ML-r²SCAN+rVV10 with HSE06 band edges gives In(101) on PbO(001) (litharge structure) a ΦBn of 0.74 eV.
ML-r²SCAN+rVV10 with HSE06 band edges predicts that Pd(001) on LiCl(001) (rock salt structure) has a ΦBn of 4.10 eV.
ML-r²SCAN+rVV10 with HSE06 band edges predicts that Hf(0001) on AlF3(11−20) (rhombohedral trifluoride structure) has a ΦBn of 2.99 eV.
ML-r²SCAN+rVV10 with HSE06 band edges predicts that CoAl(110) on K-ended KMgF3(001) (cubic perovskite structure) has a ΦBn of 5.24 eV.